A fitted model's guesses for materials that may not exist (not first-principles results)

tetragonal ScWGe2 (I4/mmm) was studied in ML-r2SCAN, quasi-harmonic to first order, where its αV/3 at 300 K (r2SCAN) equals 9.9 ppm/°C. Within ML-r2SCAN+rVV10, the trigonal ScZnPS(01-13) surface (P3m1) is found to have an ionisation energy of 5.17 eV. Within ML-DFT-HSE06, monoclinic MgCoSi2O6 (C2/c) is found to have an estimated bandgap energy of 4.67 eV. monoclinic LiRhP2O7 (P21) was studied in ML-r2SCAN+U, where its shear modulus G equals 57 GPa. triclinic H12C19BrN3O2 (P-1) was studied in ML-r2SCAN+rVV10, where its hole effective mass mp* equals 6.6 m0. Within ML-r2SCAN+rVV10, cubic InP (110) covered by rhombohedral Sb (0001) (remark: this method failed a lab check) is found to have a work per unit area to separate the interface into two free surfaces of 0.39 J/m^2. the monoclinic YbTa8Fe2Si2Ge2(11-1) surface (Cc) was studied in ML-DFT-r2SCAN, where its work function equals 3.86 eV. cubic SrTiO3 (100) covered by wurtz-stannite Cu2ZnSiS4 (010) was studied in ML-r2SCAN+rVV10 (remark: this method failed a lab check), where its work per unit area to separate the interface into two free surfaces equals 0.59 J/m^2. Within ML-r2SCAN+rVV10, Pm-3m SrZrO3(100) on Pm-3m RbMnF3(100) (remark: this method failed a lab check) is found to have a work per unit area to separate the interface into two free surfaces of 2.04 J/m^2. Within ML-DFT-r2SCAN, ZrSb2 (Cmcm) is found to have an electron-phonon resistivity at 300 K of 39.9 μΩ cm. Within ML-DFT-HSE06, orthorhombic RbSiON (Pca21) is found to have an estimated bandgap energy of 4.85 eV. monoclinic Y2TiAu6 (C2/m) was studied in ML-DFT-r2SCAN, where its estimated bandgap energy equals 0.00 eV.